The dilute limit of Hf doping in platinum was studied in ML-r²SCAN, where its heat of solution from its element equals -4.50 eV.

Within ML-r²SCAN, orthorhombic B$_3$Ga$_2$Sb in Cmmm, no. 65 is found to have a shear modulus of 52 GPa.

tetragonal CuAu (110) on top of trigonal TiS$_2$ (0001) was studied in ML-r2SCAN+rVV10 (remark: this method failed a lab check), where its work of separation equals 1.09 J/m².

Within ML-r2SCAN+rVV10 with HSE06 band edges, cubic ZrOS (100) covered by cubic LiBr (100) is found to have a valence offset (film less substrate) of -0.97 eV.